Values estimated by a neural network for real and hypothetical materials:

Calculations on a (101) slab of Cr2Se4O11 (No. 4) with ML-r2SCAN meta-GGA yield an ionization energy of 6.08 eV.